Formula & Symmetry & Case & Theory & Remark & Result \\
\hline
Cu(001) coating on La$_{2}$O$_{3}$(0001) & - & - & ML-r2SCAN+rVV10 with HSE06 band edges & - & electron barrier 2.04 eV \\
BaHfAs$_{2}$ & R-3m & - & ML-r2SCAN & - & energy of formation -1.27 eV/atom \\
Fm-3m Fe$_{3}$Si(110)/Pnma BaCeO$_{3}$(010), coincidence cell 4 & - & - & ML-r2SCAN+rVV10 & this method failed a lab check & work of separation 1.31 J/m² \\
Pt$_{6}$AuZn & Pm & - & ML-r2SCAN & - & estimated band gap 0.00 eV \\
AgSb$_{3}$O$_{8}$ & P2$_{1}$/c & - & ML-r2SCAN & - & hole mass 9.3 m_e \\
Hf-doped Ru at 500 K & - & - & ML-r2SCAN & - & free energy of segregation to grain boundaries -0.48 eV \\
K$_{6}$Rb$_{4}$Ca$_{5}$Hg$_{5}$Sb$_{10}$ & C2/c & - & ML-r2SCAN+rVV10 & - & shear modulus 14.2 GPa \\
Fe4Ni7Pt & P-1 & (001) surface & ML-r2SCAN & - & work function 4.83 eV \\